Estimates, from a fitted model

For each compound: ML-estimated band gap [eV]; ML-estimated thermal conductivity κ [W/m·K]; ML-estimated high-frequency dielectric constant; ML-estimated enthalpy of formation [eV/atom]; ML-estimated polycrystalline Young's modulus [GPa]
Cs4P2O7, 6.2 1.0 2.52 -2.55 30.2
Ag2PtO3, 1.0 3.5 7.9 -0.39 66
BaIn2ZnS5 [I4/mcm], 2.8 0.9 5.5 -1.22 60
Mn0.15Fe3.85O5 [Cmcm], 0.9 4.3 6.8 -1.62 158
Ba0.03Sr0.97Cu2O2, 3.3 1.5 5.0 -1.58 72
Cs2.88K0.12Cd2Cl7, 4.7 0.72 2.89 -1.88 28.0
Ti0.94V0.06O2 [I4_1/amd], 3.1 7.2 5.9 -3.22 186
Co2SMoO7, 2.8 2.1 3.61 -1.57 69
Rb0.15Cs0.85SbS2O8, 4.6 1.3 2.83 -1.68 33.3
Nd4GaSbSe9, 1.5 0.61 8.2 -1.60 68
AgY2S3Cl, 2.6 1.3 5.3 -1.94 61
RbSr2(AsO3)5, 4.7 2.2 2.88 -1.98 84
BaV2MoO8, 1.7 1.6 4.38 -2.56 82
Li2InCuBr6, 2.4 0.72 3.43 -1.21 21.2
Sn0.1Ge0.9S, 1.5 1.1 11.1 -0.35 47.6
Ag2AsNO2, 2.2 0.9 4.70 -0.35 45.7
SrPd2.3Zn0.7O4, 0.9 3.2 7.1 -1.46 133
Cs2Fe3Se4 [Fmmm], 1.0 1.4 5.8 -0.82 27.9
CuPtC4N3.8O0.2, 3.3 3.3 3.33 0.26 22.9
Gd2ZrZnO6, 5.1 2.1 4.37 -3.41 183
Cu1.5Ag0.5ZnSnS4, 1.5 1.9 7.2 -0.56 72
CrSbS4, 1.0 2.4 10.3 -0.51 59
K1.4Na0.6NiP2, 0.79 2.0 7.3 -0.55 41.7
Gd2HfS5, 1.5 1.5 8.5 -2.13 112
O6PtN2Cl2, 2.6 2.1 3.38 -0.28 23.6
Bi3Au2S7I, 1.0 0.61 11.5 -0.23 42.6
Ca2.27Gd1.73Bi3, 0.23 1.5 14.1 -1.01 63
In0.7Ga0.3As0.4P0.6, 1.3 7.0 10.0 -0.37 90
Cs2ZnSnS4, 3.1 0.9 3.97 -1.14 25.0
Cu2.97Ag0.03TaSe2S2, 2.5 2.8 5.8 -0.64 59
Sc2B3HO8, 6.1 7.4 3.17 -2.99 158
Sr0.4Ba1.6Zn0.2B2S5.2, 3.4 1.0 4.36 -1.44 43.7